Rough figures, taken from calculations and perturbed at random.

The metastable transition level below conduction band (+4/+3) that approximate HSE06 assigns to a vacancy of O next to a vacancy of O in bixbyite In2O3 (Ia-3) is about 0.9 eV.
For a Si atom occupying a Hf lattice site paired with a C atom occupying an O lattice site in HfO₂ (Pca2₁) (remark: some electrons of C_O–Si_Hf(-4) may be the host's own), the approximate HSE06 binding energy (positive if they attract) (C_O(-2) + Si_Hf(-2) → C_O–Si_Hf(-4)) is about 0.1 eV.
The approximate r²SCAN data give the shift of the band offsets (GaP less Si) for magnesium occupying the silicon site at the interface of GaP grown on (001)-oriented silicon (1.69×10¹⁴ cm⁻²) as about 0.47 eV.
The approximate r²SCAN value of the lowest energy found relative to the nearest pair (charge +2, 3.96 Å apart) for a Cl atom occupying an O lattice site paired with a Cl atom occupying an O lattice site in sapphire (Al₂O₃) is about 0.16 eV.
